Values estimated by a neural network for known or invented materials:

We ran ML-r2SCAN meta-GGA on Mg7Mn4Ca3 in C2/m, #12 and found that its Pugh's ductility index (B/G) is 1.76.
When Nb3Pd3Ag in P63/m, #176 is calculated with ML-r2SCAN meta-GGA, the ħω_p (max) is 3.94 eV.
We ran ML-r²SCAN+rVV10 on Bi2In3V in C2/m, #12 and found that its resistivity–mean free path product along the best axis is 21.1 ×10⁻¹⁶ Ω m².
We ran ML-r2SCAN meta-GGA on Sc3RhS6 in C2/c and found that its total integrated IR intensity is 6208 km/mol.
We ran ML-r2SCAN meta-GGA on NiPt3Rh in Cmcm, #63 and found that its R at λ = 650 nm is 75.2 %.
When LaGePO6 in P-31c, #163 is calculated with ML-r²SCAN + spin-orbit coupling, the spin-splitting coefficient αVB is 0.0000 eV Å.
We ran ML-r2SCAN meta-GGA on Lu5Ge2Te2 in Cmce and found that its 66 component of the elastic stiffness tensor in Voigt notation is 34.2 GPa.
We ran ML-r2SCAN meta-GGA on Ni7La4P2 in Pbam, #55 and found that its density is 7.40 g/cc.
When Ba2Li3Ge3SbH4Pd6 in P4mm is calculated with ML-r2SCAN meta-GGA, the light transmittance τv of a 10 nm layer is 50.7 %.
When NaCl(100) with a SrWO4(001) overlayer, lattice match 3 is calculated with ML-r²SCAN+rVV10, the interface dipole Δ is 0.33 eV.
We ran ML-r2SCAN meta-GGA on SiPd4Au3 in P4/mmm and found that its bare intraband plasma frequency ħω_p is 5.31 eV.
We ran ML-r²SCAN+rVV10 on Pt3CdCaO8 in Cc, #9 (at 300 K) and found that its cutoff frequency for 50% of the phonon heat transport is 55.8 1/cm.
When V2SrBaO7 in Pnma, #62 (at 300 K) is calculated with ML-r2SCAN meta-GGA, the κ-weighted median phonon speed is 1.77 km/s.
When ZnMnH4 in Pnc2 is calculated with ML-r²SCAN+U, the 12 component of the elastic stiffness tensor in Voigt notation is 40 GPa.
When LiY6Ge2Te3 in C2/m, #12 is calculated with ML-r²SCAN+rVV10, the width of the hyperbolic frequency range is 0.000 eV.
When C10H6Cu2Se4 in C2/c, #15 is calculated with ML-r²SCAN+rVV10 shifted to the HSE06 gap, the birefringence Δn at 589 nm is 0.83.